These calculated values have been blurred a little, so none is exact.

When Ti migration by the interstitial mechanism in HfO2 (Pca21, polar orthorhombic, charge +4) is treated with approximate r²SCAN, the migration energy along [0 0 1] is about 2.6 eV.
What does approximate HSE06 give for the three-dimensional migration energy of F migration by the interstitial mechanism in Si (Fd-3m, diamond-cubic, charge -1)? 0.82 eV.
Entry for diffusion of the Ge_Ir-V_Ir complex in fcc Ir: approximate r²SCAN three-dimensional migration energy = 2.12 eV.
With exchange and correlation described by approximate HSE06, the (0 0 1) in-plane migration barrier for Cr_i diffusion in ordered zinc-blende In0.5Ga0.5As (+1 charge state, unpaired electrons: 5) is 0.3 eV.
Evaluating the three-dimensional migration energy for N_i diffusion in rock-salt MgO (-1 charge state) with approximate HSE06 gives 1.16 eV.
With exchange and correlation described by approximate r²SCAN, the three-dimensional migration energy for He_i diffusion in fcc Rh is 0.49 eV.
Entry for Ti migration by the interstitial mechanism in In2O3 (Ia-3, bixbyite, charge +4) (remark: In r2SCAN a form with the displaced host atom further from the guest, or the host further rearranged, lies up to 0.2 eV below the lowest compact form): approximate HSE06 three-dimensional migration energy = 0.9 eV.
Approximate r²SCAN puts the migration energy along [1 0 1] for Co migration by the interstitial mechanism in ZrO2 (P21/c, monoclinic, charge +2, unpaired electrons: 1) (remark: If the spin changes on the way, to 3 unpaired electrons, the barrier in r2SCAN could be as low as 2.90 eV; If the spin changes on the way, to 3 unpaired electrons, the barrier in HSE06 could be as low as 2.59 eV) at 3.0 eV.
Approximate r²SCAN | Ag_i diffusion in bixbyite Sc2O3 (+1 charge state) | three-dimensional migration energy | 1.5 eV
Turning to W migration by the interstitial mechanism in GaSb (F-43m, zinc-blende, charge 0) (remark: At the highest saddle the closed shell isn't the lowest electronic state; If the spin changes on the way, to 2 unpaired electrons, the barrier in r2SCAN in the smaller cell could be as low as 1.24 eV; In r2SCAN, in the smaller cell, this record's own spin lies at only 1.50 eV at the highest saddle of the path with 2 unpaired electrons; If the spin changes on the way, to 4 unpaired electrons, the barrier in HSE06 could be as low as 1.10 eV), the approximate HSE06 three-dimensional migration energy amounts to 1.41 eV.
Based on approximate r²SCAN, the (0 0 1) in-plane migration barrier for F_i diffusion in 4H-SiC (+1 charge state) is estimated at 1.73 eV.
For Ru migration by the interstitial mechanism in GeO2 (P3121, α-quartz, charge +1, unpaired electrons: 3), the migration energy along [0 0 1] expected from approximate r²SCAN is about 0.4 eV.
As for N migration by the interstitial mechanism in Al2O3 (C2/m, θ-phase, charge -1), the migration energy along [0 1 0] with approximate HSE06 comes out at about 0.75 eV.
